Within ML-DFT-r2SCAN, a-Fe-P-Ga (16 at.% P and 9 at.% Ga, balance Fe) (remark: a learned potential made the glass; the modulus is about 15% above a fully relaxed glass's) is found to have a Young's modulus of 139 GPa.
Within ML-r2SCAN with HSE06 band edges, Sb on Ge's site in Li2CdGeTe2Se2 (C2) (remark: further charges may be stable) is found to have a transition level above valence band (+1/0) of 1.13 eV.
The point defect Vac_H in Hf(HVO₄)₂·H₂O (P2₁/c) (growth conditions giving the lowest defect formation energy) was studied in ML-r2SCAN+rVV10 with HSE06 band edges (remark: further charges may be stable), where its formation energy with Fermi level in mid gap equals 1.43 eV.
Within ML-DFT-r2SCAN, Ag₂Ge (P6₃/mmc) is found to have an estimated band gap of 0.00 eV.